Surrogate-model predictions

According to ML-predicted hybrid DFT (HSE06), a Cu substitutional on C neighboring a Ti substitutional on Si in 4H-SiC (remark: shallow levels aren't counted) has a (-2/-1) level relative to the valence band maximum of 2.15 eV.
According to surrogate hybrid DFT (HSE06), N on O's site next to interstitial Be in monoclinic HfO2 (P21/c) (remark: shallow levels aren't counted) has a (+1/+4) level relative to the valence band maximum of 1.02 eV.
According to ML-hybrid DFT (HSE06), a Be substitutional on Al neighboring a Zr substitutional on Al in corundum (Al<sub>2</sub>O<sub>3</sub>) has an association energy for (Be<sub>Al</sub>–Zr<sub>Al</sub>)<sup>+2</sup> formed from Be<sub>Al</sub><sup>+1</sup> + Zr<sub>Al</sub><sup>+1</sup> (energy cost of separating the pair) of 0.06 eV.